* rhombohedral Mg₂Cu₉In (space group R3̄m, #166): ML-r²SCAN log-log slope of magnetic moment versus volume 0.9
* monoclinic Sr₆CuIr (space group C2/m, #12): ML-r²SCAN+rVV10 log-log slope of magnetic moment versus volume -0.1
* orthorhombic BaCrNi (space group Imma, #74): ML-r²SCAN log-log slope of magnetic moment versus volume 0.5
* triclinic C₂₂H₃₄Mo₂Ni₂O₂₀ (space group P1̄, #2): ML-r²SCAN+rVV10 log-log slope of magnetic moment versus volume 0.0
* orthorhombic ZrVCo (space group Amm2, #38): ML-r²SCAN log-log slope of magnetic moment versus volume 5.8
* Hf4Co2Pd (space group R-3m): ML-r²SCAN log-log slope of magnetic moment versus volume 3.5
* monoclinic Sr₂MnAl₂Si₃O₁₂(OH) (space group P2₁/m, #11): ML-r²SCAN+U log-log slope of magnetic moment versus volume 0.1
* monoclinic BaFe₂Ge₂ (space group C2/m, #12): ML-r²SCAN log-log slope of magnetic moment versus volume 0.6
* monoclinic Ac₂NiAlO₆ (space group C2/m, #12): ML-r²SCAN+U log-log slope of magnetic moment versus volume 1.4
* Sc2CoNi (space group Imm2): ML-r²SCAN log-log slope of magnetic moment versus volume 1.8
* tetragonal La₂IrAl₈ (space group P4/mmm, #123): ML-r²SCAN log-log slope of magnetic moment versus volume 1.6
* tetragonal TmCu₃Pd₁₈Ru₃ (space group I4̄m2, #119): ML-r²SCAN (remark: 4f moments left out) log-log slope of magnetic moment versus volume 1.0